Surrogate-model predictions

We ran ML-predicted HSE06 hybrid DFT on a Mg–P defect pair (MgHf–PHf) in o-HfO<sub>2</sub> (Pca2<sub>1</sub>) (remark: shallow levels aren't counted) and found that its charge-state transition level (-1/-3) referenced to the VBM is 4.52 eV.
When an Al–Ca defect pair (AlZr–CaZr) in monoclinic ordered Hf<sub>0.5</sub>Zr<sub>0.5</sub>O<sub>2</sub> (Pc) (ordered alloy structure) is calculated with ML-estimated HSE06 hybrid DFT (remark: shallow levels aren't counted), the charge-state transition level (-1/-3) referenced to the VBM is 1.75 eV.
When a Hf–Fe defect pair (Hf<sub>Al</sub>–Fe<sub>i</sub>) in AlN is calculated with ML-predicted HSE06 hybrid DFT (remark: shallow levels aren't counted), the acceptor ionization energy (0/-1) is 5.2 eV.
When a P–Te defect pair (PSi–TeO) in α-quartz SiO<sub>2</sub> (P3<sub>2</sub>21) is calculated with surrogate HSE06 hybrid DFT, the pairing energy for P<sub>Si</sub>[+1] + Te<sub>O</sub>[0] -> (P<sub>Si</sub>-Te<sub>O</sub>)[+1] (positive if bound) is 0.7 eV.
When a Sb–N defect pair (Sb<sub>Si</sub>–N<sub>i</sub>) in 4H-SiC is calculated with ML-estimated HSE06 hybrid DFT (remark: shallow levels aren't counted), the charge-state transition level (+2/+1) under the CBM is 2.67 eV.
When a W–Na defect pair (W<sub>Al</sub>–Na<sub>i</sub>) in corundum (Al<sub>2</sub>O<sub>3</sub>) is calculated with surrogate HSE06 hybrid DFT (remark: shallow levels aren't counted), the charge-state transition level (+3/+2) referenced to the VBM is 2.97 eV.
When K migration by the vacancy mechanism in GaN (P63mc) (wurtzite, on Ga's site, paired with a vacancy of Ga, charge -5) is calculated with ML-predicted r2SCAN meta-GGA, the migration barrier is 2.45 eV.
We ran ML-r2SCAN meta-GGA on interstitial Hf (Hf<sub>i</sub>) diffusion in tetragonal ZrO<sub>2</sub> (P4<sub>2</sub>/nmc) (tetragonal, +4 charge state) and found that its migration barrier is 2.7 eV.
When an Au–Si defect pair (AuC–SiC) in cubic C (Fd-3m) is calculated with ML-estimated HSE06 hybrid DFT (remark: shallow levels aren't counted), the charge-state transition level (-1/-2) referenced to the VBM is 4.91 eV.
When C on Ge's site next to Cr on Ge's site in diamond-cubic Ge (Fd-3m) is calculated with ML-predicted HSE06 hybrid DFT, the pairing energy for E<sub>F</sub> at the VBM (positive if bound) is 0.29 eV.
We ran surrogate HSE06 hybrid DFT on a Mg–Co defect pair (Mg<sub>Ge</sub>–Co<sub>i</sub>) in rutile GeO<sub>2</sub> (P4<sub>2</sub>/mnm) and found that its pairing energy for E<sub>F</sub> at the VBM (positive if bound) is 1.3 eV.
When Si-vacancy-assisted migration of Si-site Be in Si (-1 charge state) is calculated with estimated r2SCAN meta-GGA, the migration barrier is 1.73 eV.
When a F–Li defect pair (F<sub>i</sub>–Li<sub>i</sub>) in cubic In<sub>2</sub>O<sub>3</sub> is calculated with ML-HSE06 hybrid DFT, the pairing energy for F<sub>i</sub>[-1] + Li<sub>i</sub>[+1] -> (F<sub>i</sub>-Li<sub>i</sub>)[0] (positive if bound) is 0.7 eV.
When Ti on Ga's site next to interstitial Na in zinc-blende GaAs (F-43m) is calculated with ML-estimated HSE06 hybrid DFT (remark: shallow levels aren't counted), the charge-state transition level (+2/+1) referenced to the VBM is 0.34 eV.
When a B–vacancy defect pair (BGa–VGa) in β-Ga<sub>2</sub>O<sub>3</sub> is calculated with estimated HSE06 hybrid DFT, the pairing energy for B<sub>Ga</sub>[0] + Va<sub>Ga</sub>[-1] -> (B<sub>Ga</sub>-Va<sub>Ga</sub>)[-1] (positive if bound) is 0.38 eV.
We ran ML-estimated HSE06 hybrid DFT on a Cl–Sn defect pair (ClN–SnB) in hexagonal BN and found that its pairing energy for Cl<sub>N</sub>[+1] + Sn<sub>B</sub>[-1] -> (Cl<sub>N</sub>-Sn<sub>B</sub>)[0] (positive if bound) is 2.94 eV.
When a Zr–O defect pair (Zr<sub>Si</sub>–O<sub>i</sub>) in beta-Si<sub>3</sub>N<sub>4</sub> is calculated with ML-predicted HSE06 hybrid DFT (remark: shallow levels aren't counted), the charge-state transition level (0/-2) referenced to the VBM is 2.33 eV.
We ran ML-estimated HSE06 hybrid DFT on Re on Zn's site next to Zn on In's site in InGaZnO4 (P2/m) (an ordered alloy) and found that its pairing energy for Re<sub>Zn</sub>[+4] + Zn<sub>In</sub>[-1] -> (Re<sub>Zn</sub>-Zn<sub>In</sub>)[+3] (positive if bound) is 1.21 eV.
We ran ML-estimated HSE06 hybrid DFT on Ga on La's site next to interstitial Na in hexagonal La2O3 (P-3m1) (remark: shallow levels aren't counted) and found that its charge-state transition level (+1/-1) referenced to the VBM is 4.22 eV.